Estimates, from a fitted model

Columns: ML-estimated melting point [K]; ML-estimated highest optical phonon frequency [cm⁻¹]; ML-estimated Young modulus [GPa]; ML-estimated atomic volume [Å³]; ML-estimated formation enthalpy [eV/atom]
InGaF6: 1226, 640, 67, 13.14, -2.91
BrAu$_{3}$O$_{5}$: 940, 670, 71, 15.24, -0.17
IF (iodine monofluoride): 352, 420, 18.9, 25.2, -0.87
MnIF: 1023, 340, 35.2, 23.6, -1.81
Ca$_{3}$GeO$_{5}$: 2111, 810, 118, 14.00, -2.97
Dy$_{26}$Ru$_{8}$Sn$_{9}$: 1488, 200, 93, 25.2, -0.65
AlS2 [Pc]: 1186, 520, 75, 20.0, -1.06
Lu$_{2}$Pb: 1871, 140, 87, 26.7, -0.58
NCl$_{3}$ (trichloroamine): 192, 1000, 11.4, 25.0, 0.09
LiInBr4: 610, 310, 18.5, 30.2, -1.28
CsLuH$_{4}$: 915, 1400, 33.9, 17.77, -0.48
Zn$_{2}$Rh$_{3}$S$_{2}$: 1327, 360, 142, 15.40, -0.56
GdSeCl: 1497, 250, 58, 26.2, -2.32
Cs$_{1.36}$Rb$_{0.64}$: 317, 140, 2.05, 104.7, -0.07
Bi2N: 732, 330, 58, 23.4, 0.34
Ba3BeTe4: 1605, 350, 45.7, 36.1, -1.61
RbCd$_{2}$: 570, 130, 18.0, 33.3, -0.12
Ag$_{5}$YF$_{8}$: 882, 460, 36.2, 14.61, -2.03
CeTe1.93O0.02: 1734, 170, 70, 30.7, -1.50
Cu$_{3}$Si$_{0.25}$Sb$_{0.75}$S$_{4}$: 986, 450, 74, 19.09, -0.33
GdSb$_{3}$: 1304, 160, 69, 27.2, -0.66
Ag$_{0.96}$Sb$_{0.04}$: 1109, 170, 82, 17.39, 0.00
EuCI5: 574, 520, 14.5, 39.2, -0.60
Na$_{5}$Te$_{3}$: 1133, 180, 29.0, 29.8, -1.01
BiI$_{15}$Sn$_{3}$: 516, 190, 14.7, 44.5, -0.39
SeO: 496, 680, 27.5, 18.76, -0.55
KCuI3: 632, 170, 15.5, 36.7, -0.83
AgAlZr$_{2}$Se$_{6}$: 1380, 360, 58, 24.0, -1.20
Cs$_{3}$NdGd$_{6}$Ge$_{3}$Br$_{12}$: 1223, 220, 35.1, 34.2, -1.81
Li$_{8}$HfS$_{6}$: 1435, 440, 74, 16.44, -1.59
Lu$_{2}$O$_{2}$(PbO$_{3}$): 2083, 670, 165, 13.68, -2.83
HfO: 2887, 470, 314, 12.10, -2.80